{"compound": "AgP₁₅", "space_group": "P1̄, no. 2", "system": "Ge at the P position (GeP)", "method": "ML-DD-RSH-CAM", "remark": "further charges may be stable", "transition level above valence band (0/-1) [eV]": 0.65}
{"compound": "BaGe₂As₂", "space_group": "P4₂mc, no. 105", "system": "N at the As position (NAs)", "method": "ML-r²SCAN+rVV10 with HSE06 band edges", "remark": "further charges may be stable", "transition level above valence band (0/-1) [eV]": 0.77}
{"compound": "BaRu₂H₆", "space_group": "P4₁2₁2, no. 92", "system": "missing Ru atom (VRu)", "method": "ML-HSE", "remark": "further charges may be stable", "transition level above valence band (0/-1) [eV]": 0.97}
{"compound": "NaTaS5", "space_group": "P21/c", "system": "Na vacancy", "method": "ML-HSE", "remark": "further charges may be stable", "transition level above valence band (0/-1) [eV]": 0.29}
{"compound": "Li2Mg3PuO6", "space_group": "C2/m", "system": "F on O's site", "method": "ML-HSE", "remark": "further charges may be stable", "transition level above valence band (0/-1) [eV]": 3.55}
{"compound": "Ga₅P₃Te₂S", "space_group": "Pmm2, no. 25", "system": "P-on-Ga antisite (PGa)", "method": "ML-HSE", "remark": "further charges may be stable", "transition level above valence band (0/-1) [eV]": 1.28}
{"compound": "CuAlGeS₄", "space_group": "I4̄, no. 82", "system": "Ga at the Cu position (GaCu)", "method": "ML-r²SCAN with HSE06 band edges", "remark": "further charges may be stable", "transition level above valence band (0/-1) [eV]": 2.50}
{"compound": "Sr₃AlP₃", "space_group": "Cmce, no. 64", "system": "Li at the Sr position (LiSr)", "method": "ML-DD-RSH-CAM", "remark": "further charges may be stable", "transition level above valence band (0/-1) [eV]": 0.38}
{"compound": "LiAuS₂", "space_group": "P2₁/c, no. 14", "system": "missing Li atom (VLi)", "method": "ML-HSE", "remark": "further charges may be stable", "transition level above valence band (0/-1) [eV]": 0.20}
{"compound": "Sr3As4", "space_group": "Fdd2", "system": "C on As's site", "method": "ML-DD-RSH-CAM", "remark": "further charges may be stable", "transition level above valence band (0/-1) [eV]": 1.14}
{"compound": "TiPbO₄", "space_group": "P2₁/c, no. 14", "system": "Al at the Pb position (AlPb)", "method": "ML-DD-RSH-CAM", "remark": "further charges may be stable", "transition level above valence band (0/-1) [eV]": 1.28}
{"compound": "Li4UO5", "space_group": "I4/m", "system": "N on O's site", "method": "ML-HSE", "remark": "further charges may be stable", "transition level above valence band (0/-1) [eV]": 1.64}
{"compound": "USiS2O9", "space_group": "P21/c", "system": "Br on O's site", "method": "ML-r²SCAN with HSE06 band edges", "remark": "further charges may be stable", "transition level above valence band (0/-1) [eV]": 2.63}
{"compound": "YMg₃AsP₂", "space_group": "C2/m, no. 12", "system": "Sb at the As position (SbAs)", "method": "ML-r²SCAN with HSE06 band edges", "remark": "further charges may be stable", "transition level above valence band (0/-1) [eV]": 1.68}
{"compound": "Sr4SbAsO", "space_group": "I4mm", "system": "S on As's site", "method": "ML-r²SCAN+rVV10 with HSE06 band edges", "remark": "further charges may be stable", "transition level above valence band (0/-1) [eV]": 1.94}
{"compound": "RhP2", "space_group": "P21/c", "system": "C on P's site", "method": "ML-r²SCAN with HSE06 band edges", "remark": "further charges may be stable", "transition level above valence band (0/-1) [eV]": 0.04}
{"compound": "Pd3As2O8", "space_group": "P-3m1", "system": "Er on O's site", "method": "ML-DD-RSH-CAM", "remark": "further charges may be stable; 4f levels left out", "transition level above valence band (0/-1) [eV]": 2.89}
{"compound": "CaAl₂Si₂O₈", "space_group": "P1̄, no. 2", "system": "F at the O position (FO)", "method": "ML-HSE", "remark": "further charges may be stable", "transition level above valence band (0/-1) [eV]": 5.32}
{"compound": "SiGe3Sb2P6", "space_group": "P4/ncc", "system": "N on Ge's site", "method": "ML-r²SCAN+rVV10 with HSE06 band edges", "remark": "further charges may be stable", "transition level above valence band (0/-1) [eV]": 0.39}
{"compound": "PbGeS₂", "space_group": "P4₂nm, no. 102", "system": "missing Pb atom (VPb)", "method": "ML-r²SCAN with HSE06 band edges", "remark": "further charges may be stable", "transition level above valence band (0/-1) [eV]": 0.00}
{"compound": "AgInO2", "space_group": "C2/m", "system": "Ag vacancy", "method": "ML-HSE", "remark": "further charges may be stable", "transition level above valence band (0/-1) [eV]": 0.16}
{"compound": "SrP2", "space_group": "P21/c", "system": "C on P's site", "method": "ML-r²SCAN with HSE06 band edges", "remark": "further charges may be stable", "transition level above valence band (0/-1) [eV]": 0.84}
{"compound": "HgGa₄As₄Te", "space_group": "P4̄2m, no. 111", "system": "missing Ga atom (VGa)", "method": "ML-HSE", "remark": "further charges may be stable", "transition level above valence band (0/-1) [eV]": 0.13}
{"compound": "AgSnO(PO4)", "space_group": "C2/c", "system": "Sn on P's site", "method": "ML-HSE", "remark": "further charges may be stable", "transition level above valence band (0/-1) [eV]": 0.89}
{"compound": "NaReF₆", "space_group": "P4₂/mcm, no. 132", "system": "interstitial F (Fᵢ)", "method": "ML-DD-RSH-CAM", "remark": "further charges may be stable", "transition level above valence band (0/-1) [eV]": 3.64}
{"compound": "Ag₂ZnY₂S₅", "space_group": "Cm, no. 8", "system": "Ag-on-Zn antisite (AgZn)", "method": "ML-r²SCAN with HSE06 band edges", "remark": "further charges may be stable", "transition level above valence band (0/-1) [eV]": 0.23}
{"compound": "InGaAlSb₃", "space_group": "Imm2, no. 44", "system": "Ni at the In position (NiIn)", "method": "ML-HSE", "remark": "further charges may be stable", "transition level above valence band (0/-1) [eV]": 0.00}
{"compound": "Ba₂MgBiSb", "space_group": "Cmc2₁, no. 36", "system": "C at the Sb position (CSb)", "method": "ML-r²SCAN+rVV10 with HSE06 band edges", "remark": "further charges may be stable", "transition level above valence band (0/-1) [eV]": 0.69}
{"compound": "BaNdGaO₄", "space_group": "P2₁2₁2₁, no. 19", "system": "N at the O position (NO)", "method": "ML-HSE", "remark": "further charges may be stable; 4f levels left out", "transition level above valence band (0/-1) [eV]": 2.20}
{"compound": "Mg₂SiO₄", "space_group": "P3̄m1, no. 164", "system": "Pr at the Mg position (PrMg)", "method": "ML-HSE", "remark": "further charges may be stable; 4f levels left out", "transition level above valence band (0/-1) [eV]": 6.45}
{"compound": "MgB₄S₇", "space_group": "Pmn2₁, no. 31", "system": "N at the S position (NS)", "method": "ML-HSE", "remark": "further charges may be stable", "transition level above valence band (0/-1) [eV]": 0.43}
{"compound": "SrGeS₄", "space_group": "P4/nbm, no. 125", "system": "Cl at the S position (ClS)", "method": "ML-HSE", "remark": "further charges may be stable", "transition level above valence band (0/-1) [eV]": 1.32}